| Crystal | Symmetry | Case | Theory | Migration energy barrier [eV] |
|---|---|---|---|---|
| NiZrSnO₆ | P4₂nm, #102 | interstitial oxygen diffusion, ion charge: -2, path: the easiest | ML-r2SCAN+U on a learned potential's paths | 0.98 |
| PuVO5 | C2/c | V migration by the vacancy mechanism, charge: 2, path: the easiest | ML-r2SCAN+rVV10 on a learned potential's paths | 1.98 |
| SrBi₂S₆ | P3̄1m, #162 | interstitial strontium diffusion, ion charge: 2, path: the easiest | ML-HSE06 on a learned potential's paths | 0.91 |
| Pb2MnTeO6 | Fm-3m | Mn migration by the vacancy mechanism, charge: 2, path: the easiest | ML-r2SCAN+U on a learned potential's paths | 2.11 |
| GaAlP₂ | I4̄2d, #122 | interstitial aluminum diffusion, ion charge: 3, path: the easiest | ML-HSE06 on a learned potential's paths | 1.27 |
| Y₃RhSn₂ | Pnma, #62 | rhodium vacancy hopping, path: the easiest | ML-r2SCAN on a learned potential's paths | 1.59 |
| BaSr₃Ge₄O₁₂ | P4/mmm, #123 | oxygen vacancy hopping, ion charge: -2, path: the easiest | ML-HSE06 on a learned potential's paths | 0.78 |
| Sr3SiO | Pmmm | O migration by the interstitial mechanism, path: the easiest | ML-r2SCAN+rVV10 on a learned potential's paths | 0.56 |